Neither calculated nor measured, every value below is a machine-learned model's estimate of what the named method would find. Some random noise has been added.

ML-estimated r2SCAN+rVV10 | the Cr(110)/NbN(110) interface with 3.1 H atoms per square nanometre (remark: this method has passed no lab check, and failed one on pairs that react) | relaxed film-substrate work of separation | 3.3 J/m2
Question: For a layer of CuZn(110) on a substrate of Ni2B(101) with a sheet density of 4.2e14 B atoms per cm² sandwiched between them (remark: not checked against measurements), what is the work of separation in ML-estimated DFT (r2SCAN)? Answer: about 2.9 J/m2.
Estimated relaxed work of separation (cost per unit area of detaching the film, with the impurity on the more favourable face) for a layer of Au(001) on a substrate of VC(001) with 7.4 atoms/nm² of Cl sandwiched between them (remark: this method has passed no lab check, and failed one on pairs that react) (ML-estimated r2SCAN+rVV10): about 1.16 J/m2.
The ML-estimated DFT (r2SCAN) work of separation for Au(001) on Pd2Si(0001) with F at 2.8 atoms per nm² trapped beneath the film (remark: not checked against measurements) is about 1.18 J/m2.
For an overlayer of Ir(111) on baddeleyite-structured ZrO2(-111) with Mg at 1/4 monolayer coverage at the buried interface (remark: this method failed a lab check: a work of adhesion's change between two substrates), we find the ML-estimated r2SCAN+rVV10 impurity-modified work of separation to be 1.71 J/m2.
For CuAu(101) deposited over an amount of Cl equivalent to 0.64 ML on tetragonal zirconia-structured HfO2(101) (remark: this method failed a lab check: a work of adhesion's change between two substrates), the interfacial work of separation (both surfaces relaxed, impurity retained by the one that binds it more strongly) expected from ML-estimated r2SCAN+rVV10 is 0.6 J/m2.
Question: For NiAl(110)/N-terminated Ta2N(-12-11) with 0.56 ML of N between film and substrate (remark: not checked against measurements), what is the separation energy per unit area (after relaxation, impurity kept on the side that minimizes the energy) in ML-estimated DFT (r2SCAN)? Answer: about 1.89 J/m2.
ML-estimated r2SCAN+rVV10 interfacial work of separation (both surfaces relaxed, impurity retained by the one that binds it more strongly) for the RuAl(110)/Sr-terminated SrHfO3(101) junction incorporating an amount of S equivalent to 0.50 ML (remark: this method failed a lab check: a work of adhesion's change between two substrates): 0.66 J/m2.
For the CuAu(101)/Zr-terminated ZrB2(0001) stack with F at a coverage of 0.58 ML between the layers (remark: not checked against measurements), we find the ML-estimated DFT (r2SCAN) film-substrate work of separation (including relaxation, with the impurity remaining on the surface where it is more stable) to be about 0.3 J/m2.
If you need the relaxed work of separation (cost per unit area of detaching the film, with the impurity on the more favourable face) for the CuAu(101)/LiF(001) stack with 8.9 atoms/nm² of S between the layers (remark: this method failed a lab check: a work of adhesion's change between two substrates), ML-estimated r2SCAN+rVV10 gives 0.28 J/m2.
The entry for Cr(110) deposited over 5.7e14 N atoms per square centimetre on Ta2C(01-11) (remark: not checked against measurements) records the ML-estimated DFT (r2SCAN) separation energy per unit area (after relaxation, impurity kept on the side that minimizes the energy) as 3.6 J/m2.
The interfacial work of separation (both surfaces relaxed, impurity retained by the one that binds it more strongly) obtained with ML-estimated DFT (r2SCAN) for TiN(001) on ReB2(11-20) with Mg at an areal density of 9.8 nm^-2 where the two meet (remark: not checked against measurements) is about 1.12 J/m2.
ML-estimated DFT (r2SCAN) puts the separation energy per unit area (after relaxation, impurity kept on the side that minimizes the energy) for TiN(001) on Ti-terminated Ti3AlC2(0001) with O at 8.2 atoms per nm² where the two meet (remark: not checked against measurements) at about 1.1 J/m2.
The ML-estimated r2SCAN+rVV10 number for the relaxed interfacial work of separation of Ag(111) on NiGe(111) with 7.4 atoms of H per square nanometre trapped beneath the film (remark: this method has passed no lab check, and failed one on pairs that react) is 1.5 J/m2.
With exchange and correlation described by ML-estimated DFT (r2SCAN), the relaxed interfacial work of separation for PdCoO2(01-12) coated with Ru(0001), with 0.42 ML of Cl at the boundary (remark: not checked against measurements) is about 0.3 J/m2.
As for the CuZn(110)-on-Mg-terminated KMgF3(001) interface carrying a sheet density of 4.2e14 F atoms per cm² (remark: not checked against measurements), the relaxed work of separation (impurity left on the energetically preferred surface) with ML-estimated DFT (r2SCAN) comes out at about 0.5 J/m2.
The predicted relaxed work of separation (cost per unit area of detaching the film, with the impurity on the more favourable face) for Au(001) on ReB2(10-10) with 1.5 H atoms per square nanometre between them (remark: this method has passed no lab check, and failed one on pairs that react), using ML-estimated r2SCAN+rVV10, is 3.17 J/m2.
Density functional theory with ML-estimated r2SCAN+rVV10 puts the relaxed separation work for Al2SiO5(101) coated with Pt(111), with an amount of S equivalent to 0.83 ML at the boundary (remark: this method failed a lab check: a work of adhesion's change between two substrates) at about 0.43 J/m2.
